A fitted model's guesses for real and hypothetical materials (not first-principles results)

an ML model of a learned potential gives amorphous Si40Al38Sc22 oxide a density of 2.75 g/cm³. an ML model of a learned potential predicts that amorphous silicon scandium oxynitride (Si0.64Sc0.36O1.463N0.238) has a density of 2.84 g/cm³. an ML model of a learned potential gives amorphous Si49Mg37Sc14 oxide a density of 2.73 g/cm³. an ML model of a learned potential predicts that amorphous Ge0.42Se0.21Te0.15Sb0.14Si0.08 has a density of 4.87 g/cm³.